Neural-network predictions for possibly hypothetical materials (not calculations)

With ML-r2SCAN+rVV10, we obtain for a-Hf<sub>20</sub>Ta<sub>14.1</sub>La<sub>3</sub>O<sub>29.6</sub>N<sub>33.4</sub> (remark: a learned potential made the glass) a volumetric mass density of 9.5 g cm⁻³. Calculations on FeSb<sub>2</sub>Te<sub>4</sub> (space group C2/m, No. 12) (at 300 K) with ML-r2SCAN+rVV10 yield a lattice thermal conductivity without isotope scattering of 1.1 W m⁻¹ K⁻¹. With ML-DFT (r2SCAN), we obtain for a (001)-oriented surface of Nd<sub>2</sub>W<sub>2</sub>O<sub>9</sub> (space group P2<sub>1</sub>/c, No. 14) (remark: 4f levels left out) a valence band maximum below the vacuum level of 7.2 eV. Calculations on amorphous Ge56Mg26Sc18 oxide with ML-DFT (r2SCAN) (remark: a learned potential made the glass) yield an estimated bandgap with tail states of 3.7 eV.